Surrogate-model predictions

1. film of W (100) (Im-3m) on Bi4Se3 (0001) (R-3m): surrogate r2SCAN+rVV10 W_sep 2.6 J/m2
2. film of YbHg (100) (Pm-3m) on Ni3Ge (111) (Pm-3m): surrogate r2SCAN+rVV10 W_sep 3 J/m2
3. film of LuRh2 (110) (Fd-3m) on LiPb (10-11) (R-3m): surrogate r2SCAN+rVV10 W_sep 2.6 J/m2
4. P213 CoSi(110) on Pm-3m Ba3SnO(110): surrogate r2SCAN+rVV10 W_sep 1.4 J/m2
5. film of LaNi2 (111) (Fd-3m) on TiAl3 (001) (I4/mmm): surrogate r2SCAN+rVV10 W_sep 2.6 J/m2
6. Al(111) on GeO2(101) (rutile structure): surrogate r2SCAN+rVV10 (remark: this method failed a lab check: a work of adhesion's change between two substrates) W_sep 2.4 J/m2
7. film of In (110) (I4/mmm) on CrB (111) (Cmcm): surrogate r2SCAN+rVV10 W_sep 2 J/m2
8. film of CoGe (001) (C2/m) on NaCl (100) (Fm-3m): surrogate r2SCAN+rVV10 (remark: this method failed a lab check: work of separation) W_sep 0.9 J/m2